crystal & symmetry & theory & daylight transmittance of a 10 nm film [%] \\
\hline
BaMg2TiRh & P4/mmm & ML-r2SCAN & 27 \\
Gd1 P2 Rh2 & I4/mmm & ML-r2SCAN & 27 \\
Ca13 Ir2 & C2/m & ML-r2SCAN & 55 \\
Ga1 Sn5 & Cmmm & ML-r2SCAN & 10 \\
Ga5 Ir2 Zn5 & C2/m & ML-r2SCAN & 20 \\
Co2Rh4GaAl & P4/mmm & ML-r2SCAN & 17 \\
In3 Mg3 S2 & Pmm2 & ML-r2SCAN & 28 \\
Ca2 Pd2 Pt7 Sr1 & R-3m & ML-r2SCAN & 23 \\
Au1 Ba1 Ge1 & P-6m2 & ML-r2SCAN & 45 \\
LaRhAs & Pnma & ML-r2SCAN & 30 \\
LaMg4SnPd3Pt7 & P3m1 & ML-r2SCAN & 26 \\
AuSb4Bi & C2/m & ML-r2SCAN & 15 \\